# Surrogate-model predictions for materials that may not exist

Calculations on GeW9O30 (P-1, No. 2) with ML-DFT-r2SCAN yield a highest longitudinal phonon frequency at gamma of 1070 cm-1.
With ML-DFT-r2SCAN, we obtain for the (001) surface of KGaCl4 (P2_1/c, No. 14) a filled surface states above valence top of 0.186 eV.
With ML-DFT-r2SCAN, we obtain for LiGd2F7 (Cmm2, No. 35) an electron mass (along c) of 35 m_e.
Calculations on CuZr3Pt2 (Pmc21) with ML-DFT-r2SCAN yield an interband ε2 (1.5 eV) of 26.5.
Calculations on La4Te2N3 (Cmce) with ML-r2SCAN+rVV10 yield a reflectance (450 nm) of 28.8 %.
Calculations on SrPaAlF10 (P21/c) with ML-r2SCAN shifted to the HSE06 gap yield an onset of direct absorption at 10 per μm of 7.37 eV.
With ML-r2SCAN+rVV10 with HSE06 band edges, we obtain for cubic RuAl (100)/monoclinic VS4 (11-1) (remark: this method failed a lab check) a hole barrier of 0.84 eV.
With ML-r2SCAN+U, we obtain for SrLa2Mn2O7 (I4mm, No. 107) a daylight through a 10 nm film of 83.2 %.
Calculations on Ca4Cu3Sn3Au2 (Fmmm, No. 69) with ML-DFT-r2SCAN yield a width of hyperbolic range of 0.009 eV.
With ML-DFT-r2SCAN, we obtain for InTi5Se8 (C2/m) an elastic constant (C44) of 33.2 GPa.
Calculations on Nd2MgMnO6 (R3, No. 146) with ML-r2SCAN+U and HSE06 yield a strongest infrared line's intensity of 1920 km/mol.
Calculations on CaCoRuAs2 (I4/mmm, No. 139) with ML-DFT-r2SCAN yield an interband ε2 (0.5 eV) of 25.9.
Calculations on FeTi3Sn2(PO4)6 (P1) with ML-r2SCAN+U shifted to the HSE06 gap yield a refractive index at 589 nm of 1.93.
With ML-DFT-r2SCAN, we obtain for CdZr3Mo8 (R3m, No. 160) a formation energy with spin-orbit coupling of -0.02 eV/atom.
Calculations on Ag2CuVTe4 (P-42m, No. 111) with ML-r2SCAN+rVV10 and r2SCAN yield a largest harvesting figure of 0.56 GPa.
Calculations on 64.9CaO·18.9Al2O3·16.2Y2O3 glass with ML-r2SCAN with HSE06's shift (remark: a learned potential made the glass; this method failed a lab check) yield a refractive index at 633 nm of 1.817.
With ML-r2SCAN with independent particles and HSE06's gap, we obtain for MgGe(BO3)2 (R-3) a Abbe number of 74.
With ML-r2SCAN+rVV10, we obtain for BaSrSb (F-43m, No. 216) a colour CIELAB (L*) of 57.4.
With ML-DFT-r2SCAN, we obtain for BaTi2Ta2O6 (I4/mmm, No. 139) a states at Fermi level of 0.174 per eV per atom.
Calculations on KSr2GdSn12O16 (P-421m) with ML-DFT-r2SCAN yield a distance to the next valence band of its spin of 0.016 eV.
With ML-DFT-r2SCAN, we obtain for TiZr5Ga (P4/mmm, No. 123) a resistivity times mean free path along best axis of 14.1 ×10⁻¹⁶ Ω m².
With ML-r2SCAN+rVV10 shifted to the HSE06 gap, we obtain for KYTe2 (R-3m) a refractive index at 589 nm (across c) of 2.81.
Calculations on Sr8B5N10I (Imma, No. 74) (300 K) with ML-DFT-r2SCAN yield a four phonon percent of heat carrying phonons scattering of 16.2.
Calculations on Sc3Ni8Al (Cm) with ML-DFT-r2SCAN yield a lowest plasma frequency of 2.42 eV.
Calculations on Al2SiO5 (P-1) with ML-DFT-r2SCAN yield a strongest infrared line's intensity of 824 km/mol.
Calculations on Rb2AgAs (Cmcm) with ML-r2SCAN+rVV10 shifted to the HSE06 gap yield a birefringence at 589 nm of 0.82.
Calculations on ZnAuCrS4 (Imma, No. 74) (300 K) with ML-DFT-r2SCAN yield a lattice thermal conductivity in 100 nm grains of 2.81 W/(m K).
With ML-DFT-r2SCAN, we obtain for CsTlCeF6 (P-31c) a density of 4.35 g/cm³.
With ML-r2SCAN+rVV10, we obtain for Y9FeSn3Te5 (P-42m, No. 111) a spin polarisation at Fermi level of -17 %.
With ML-DFT-r2SCAN, we obtain for Mg2Zn7 (Cmcm, No. 63) an interband ε2 (2 eV) of 32.4.
Calculations on Ti3Sb2 (Pnma, No. 62) with ML-DFT-r2SCAN yield an interband ε2 (3 eV) of 12.6.
Calculations on Pd14ZnIr (P4/mmm, No. 123) with ML-DFT-r2SCAN yield an absorption of a small sphere in water (700 to 1350 nm) of 2.73 μm²/μm³.